Machine-learning estimates, not calculations

Task: estimate the estimated r2SCAN+rVV10 result for La3TaO7 (110) [Cmcm] with a RbLuO2 (10-14) [R-3m] overlayer.
Answer: ideal work of separation 1.22 J/m²

Q: What does estimated r2SCAN+rVV10 give for a CuPd (110) coating on SrHfO3 (001) (remark: this method failed a lab check: a work of adhesion's change between two substrates)?
A: The ideal work of separation is 1.31 J/m².

Task: estimate the estimated r2SCAN+rVV10 result for Fd-3m YPt2(111) on I-4 InPS4(100) (remark: this method failed a lab check: work of separation).
Answer: ideal work of separation 2.61 J/m²

Q: What does estimated r2SCAN+rVV10 give for MoS2 (0001) [R3m] with a Hf3AlN (001) [Cmcm] overlayer (remark: this method failed a lab check: work of separation)?
A: The ideal work of separation is 1.73 J/m².

Task: estimate the estimated r2SCAN+rVV10 result for AlSb (110) [F-43m] with a Cr (100) [Im-3m] overlayer (remark: this method failed a lab check: work of separation).
Answer: ideal work of separation 1.94 J/m²

Q: What does estimated r2SCAN+rVV10 give for Cu2HgSiTe4 (103) [I-42m] with a Ti2C (111) [Fd-3m] overlayer (remark: this method failed a lab check: work of separation)?
A: The ideal work of separation is 3.22 J/m².

Task: estimate the estimated r2SCAN+rVV10 result for a CuAu (101) coating on TiN (001) (remark: this method has passed no lab check, and failed one on pairs that react).
Answer: ideal work of separation 1.63 J/m²

Task: estimate the estimated r2SCAN+rVV10 result for CaSnO3 (001) [Pnma] with a W (100) [Im-3m] overlayer (remark: this method failed a lab check: work of separation).
Answer: ideal work of separation 3.73 J/m²

Q: What does estimated r2SCAN+rVV10 give for BN (0001) [P6_3/mmc] with an ErNiSb (110) [F-43m] overlayer?
A: The ideal work of separation is 0.43 J/m².

Q: What does estimated r2SCAN+rVV10 give for Pm-3m Pd3Sn(111) on R-3c Ti2O3(0001)?
A: The ideal work of separation is 2.2 J/m².

Task: estimate the estimated r2SCAN+rVV10 result for TaRu (110) [P4/mmm] with a TiN (100) [Fm-3m] overlayer.
Answer: ideal work of separation 3.09 J/m²

Task: estimate the estimated r2SCAN+rVV10 result for Im-3m W(110) on R-3 CaPtF6(01-12) (remark: this method failed a lab check: work of separation).
Answer: ideal work of separation 2.1 J/m²

Q: What does estimated r2SCAN+rVV10 give for Li2PdO2 (011) [Immm] with a Pt2B (10-10) [P6_3/mmc] overlayer (remark: this method failed a lab check: work of separation)?
A: The ideal work of separation is 1.03 J/m².

Q: What does estimated r2SCAN+rVV10 give for FeB (110) [Pnma] with a V3B2 (110) [P4/mbm] overlayer?
A: The ideal work of separation is 5.15 J/m².

Task: estimate the estimated r2SCAN+rVV10 result for P63/mmc SrCuAs(0001) on P-3m1 SnSe2(0001).
Answer: ideal work of separation 0.79 J/m²

Q: What does estimated r2SCAN+rVV10 give for SnWO4 (010) [Pnna] with a ScPt3 (111) [Pm-3m] overlayer (remark: this method failed a lab check: work of separation)?
A: The ideal work of separation is 1.64 J/m².

Task: estimate the estimated r2SCAN+rVV10 result for GaF3 (10-14) [R-3c] with a La2O3 (0001) [P-3m1] overlayer.
Answer: ideal work of separation 1.92 J/m²

Q: What does estimated r2SCAN+rVV10 give for LaScO3 (001) [Pnma] with a Pt5Se4 (001) [P2_1/c] overlayer (remark: this method failed a lab check: work of separation)?
A: The ideal work of separation is 0.87 J/m².

Task: estimate the estimated r2SCAN+rVV10 result for Sn (100) [I4_1/amd] with a C (0001) [P6_3/mmc] overlayer.
Answer: ideal work of separation 0.34 J/m²

Task: estimate the estimated r2SCAN+rVV10 result for Fm-3m NaI(100) on P4mm BaTiO3(100).
Answer: ideal work of separation 0.35 J/m²

Task: estimate the estimated r2SCAN+rVV10 result for I41/amd WB(001) on P42/mnm IrO2(110).
Answer: ideal work of separation 2.83 J/m²

Q: What does estimated r2SCAN+rVV10 give for CdZnTe2 (100) [P-4m2] [zincblende (110)] with a Li2AgSb (100) [F-43m] overlayer?
A: The ideal work of separation is 0.73 J/m².

Q: What does estimated r2SCAN+rVV10 give for P63/mmc V2AlC(0001) on Pm-3m LuPd(111)?
A: The ideal work of separation is 3.46 J/m².

Task: estimate the estimated r2SCAN+rVV10 result for P21 HfZrO4(001) [ferroelectric hafnia (100)] on Fm-3m HoN(100).
Answer: ideal work of separation 1.68 J/m²

Q: What does estimated r2SCAN+rVV10 give for a Pt (111) coating on LaPO4 (001) (remark: this method failed a lab check: a work of adhesion's change between two substrates)?
A: The ideal work of separation is 0.87 J/m².

Task: estimate the estimated r2SCAN+rVV10 result for a Pt3Sn (111) coating on WSi2 (001) (remark: this method has passed no lab check, and failed one on pairs that react).
Answer: ideal work of separation 3.56 J/m²

Task: estimate the estimated r2SCAN+rVV10 result for Bi3Se4 (0001) [R-3m] with a LaB6 (111) [Pm-3m] overlayer.
Answer: ideal work of separation 0.39 J/m²

Task: estimate the estimated r2SCAN+rVV10 result for YH2 (111) [Fm-3m] with an YIr2 (111) [Fd-3m] overlayer.
Answer: ideal work of separation 2.36 J/m²

Task: estimate the estimated r2SCAN+rVV10 result for Fd-3m ZrW2(100) on Pnma Sr2Sn(001) (remark: this method failed a lab check: work of separation).
Answer: ideal work of separation 2.05 J/m²

Q: What does estimated r2SCAN+rVV10 give for AgI (111)B [F-43m] with a Mo2C (010) [Pbcn] overlayer (remark: this method failed a lab check: work of separation)?
A: The ideal work of separation is 1.8 J/m².

Task: estimate the estimated r2SCAN+rVV10 result for P-4m2 InGaP2(100) [zincblende (110)] on Pbam Bi2Al4O9(010).
Answer: ideal work of separation 0.5 J/m²

Q: What does estimated r2SCAN+rVV10 give for Cu3TaTe4 (100) [P-43m] with a Co2FeAl (100) [Fm-3m] overlayer (remark: this method failed a lab check: work of separation)?
A: The ideal work of separation is 2.15 J/m².